{"compound": "AgBi(SeO4)2", "space_group": "C2/m, no. 12", "method": "ML-r2SCAN+U", "electron effective mass [m_e]": 0.59}
{"compound": "Dy4Al5B3O17", "space_group": "P1, no. 1", "method": "ML-r²SCAN", "electron effective mass [m_e]": 2.8}
{"compound": "F5In2As6", "space_group": "P-1", "method": "ML-r²SCAN", "electron effective mass [m_e]": 0.72}
{"compound": "BaZnSnSe4", "space_group": "I222, no. 23", "method": "ML-r²SCAN", "electron effective mass [m_e]": 0.48}
{"compound": "Rb3Ti2Br9", "space_group": "Cmc21, no. 36", "method": "ML-r2SCAN+U+rVV10", "electron effective mass [m_e]": 6.2}
{"compound": "YBi15O24", "space_group": "Pm, no. 6", "method": "ML-HSE06 with spin-orbit coupling where it matters, over all directions", "electron effective mass [m_e]": 0.46}
{"compound": "RbVO2(NO3)2", "space_group": "P212121", "method": "ML-r²SCAN", "electron effective mass [m_e]": 8.3}
{"compound": "Rb4Tl2Tc3I18", "space_group": "Cc, no. 9", "method": "ML-r2SCAN+rVV10", "electron effective mass [m_e]": 7.2}
{"compound": "Fr2CuF8", "space_group": "I4/mmm, no. 139", "method": "ML-r²SCAN", "electron effective mass [m_e]": 7.7}
{"compound": "C11H16N3O8P", "space_group": "P-1, no. 2", "method": "ML-r2SCAN+rVV10", "electron effective mass [m_e]": 8.9}
{"compound": "Rb2CaI2Br2", "space_group": "I4/mmm", "method": "ML-r2SCAN+rVV10", "electron effective mass [m_e]": 0.38}
{"compound": "Ge24F26N8", "space_group": "P-1", "method": "ML-r2SCAN+rVV10", "electron effective mass [m_e]": 3.0}